Surrogate-model predictions

| Crystal | Method | Remark | Result |
|---|---|---|---|
| Pnma ScAlO3(110) on R-3 MnTiO3(0001) | ML-r2SCAN+rVV10 | - | work of separation per unit area 1.96 J/m^2 |
| Ti-terminated Ti2SC (0001)–Li (110) interface | ML-r2SCAN+rVV10 | this method has passed no lab check, and failed one on pairs that react | interface separation energy 2.15 J/m^2 |
| RbSmO2 (0001) covered by ThSe (100) | ML-r2SCAN+rVV10 | this method failed a lab check: work of separation | work of separation per unit area 0.2 J/m^2 |
| TiAlN2 (110) [rock salt (100)] covered by Ru (0001) | ML-r2SCAN+rVV10 | - | work of separation per unit area 2.76 J/m^2 |
| Ti3B4 (001) covered by LaB6 (111) | ML-r2SCAN+rVV10 | - | work of separation per unit area 2.51 J/m^2 |
| CaF2 (110) covered by HoRh (110) | ML-r2SCAN+rVV10 | this method failed a lab check: work of separation | work of separation per unit area 0.92 J/m^2 |
| Cr3C2 (101) covered by ThSe (100) | ML-r2SCAN+rVV10 | - | work of separation per unit area 3.09 J/m^2 |
| I4/mcm W2B(101) on Fm-3m Ca(100) | ML-r2SCAN+rVV10 | - | work of separation per unit area 2.28 J/m^2 |
| InGaAs2 (100) [zincblende (110)] covered by Pd (111) | ML-r2SCAN+rVV10 | this method failed a lab check: work of separation | work of separation per unit area 2.36 J/m^2 |
| Gd2BiO2 (101) covered by Hf (10-11) | ML-r2SCAN+rVV10 | - | work of separation per unit area 2.77 J/m^2 |
| Li3TaO4 (001) covered by CuCrO2 (1-102) | ML-r2SCAN+rVV10 | - | work of separation per unit area 1.66 J/m^2 |
| CaTi2O4 (001) covered by TbHg (111) | ML-r2SCAN+rVV10 | - | work of separation per unit area 2.06 J/m^2 |
| Hf3AlN (001) covered by TiSi2 (111) (Fddd) | ML-r2SCAN+rVV10 | - | work of separation per unit area 2.82 J/m^2 |
| Ir3Si4 (100) covered by PdGe (011) | ML-r2SCAN+rVV10 | - | work of separation per unit area 3.01 J/m^2 |
| SrWO4 (112) covered by HfTe2 (0001) | ML-r2SCAN+rVV10 | this method failed a lab check: work of separation | work of separation per unit area 0.32 J/m^2 |
| TlBiTe2 (10-14) covered by GeF2 (011) | ML-r2SCAN+rVV10 | - | work of separation per unit area 0.3 J/m^2 |
| Mo2N (001) covered by GdSb (100) | ML-r2SCAN+rVV10 | - | work of separation per unit area 2.75 J/m^2 |
| RbIO3 (11-20) covered by TiRu (100) | ML-r2SCAN+rVV10 | this method failed a lab check: work of separation | work of separation per unit area 4.93 J/m^2 |
| Sb2Te (0001) covered by Cr3Si (111) | ML-r2SCAN+rVV10 | - | work of separation per unit area 2.61 J/m^2 |
| Sr2NBr (10-14) covered by MoC (10-10) | ML-r2SCAN+rVV10 | this method failed a lab check: work of separation | work of separation per unit area 1.32 J/m^2 |
| Fm-3m Cu(100) on I4/mmm Sm2O2Te(103) | ML-r2SCAN+rVV10 | this method failed a lab check: work of separation | work of separation per unit area 1.26 J/m^2 |
| SrAgP (10-10) covered by RuO2 (101) | ML-r2SCAN+rVV10 | this method failed a lab check: work of separation | work of separation per unit area 0.84 J/m^2 |
| Ta4AlC3 (0001) covered by TiH2 (101) | ML-r2SCAN+rVV10 | - | work of separation per unit area 4.19 J/m^2 |
| LaAlO3 (10−14)–Re (0001) interface | ML-r2SCAN+rVV10 | this method failed a lab check: a work of adhesion's change between two substrates | interface separation energy 1.5 J/m^2 |
| P6/mmm La10Si8O3(10-10) on P4/mmm FePt(101) | ML-r2SCAN+rVV10 | - | work of separation per unit area 2.82 J/m^2 |
| I-42m V3S(110) on P4/mmm SrNb4O6(001) | ML-r2SCAN+rVV10 | - | work of separation per unit area 1.63 J/m^2 |
| MoN (10-10) covered by AuSn (10-10) | ML-r2SCAN+rVV10 | - | work of separation per unit area 1.57 J/m^2 |
| I4/mmm Pt2Si(112) on P4/mmm TiAl(110) | ML-r2SCAN+rVV10 | - | work of separation per unit area 3.6 J/m^2 |
| Pd3Te2 (010) covered by Ti (10-11) | ML-r2SCAN+rVV10 | - | work of separation per unit area 3.71 J/m^2 |
| LiBr (100) covered by BaSrTi2O6 (110) [perovskite (100)] | ML-r2SCAN+rVV10 | - | work of separation per unit area 0.95 J/m^2 |
| HfSi2 (021) covered by LuMg (100) | ML-r2SCAN+rVV10 | - | work of separation per unit area 3.09 J/m^2 |
| IrSi (101) covered by Y5Si3 (10-10) | ML-r2SCAN+rVV10 | - | work of separation per unit area 3.43 J/m^2 |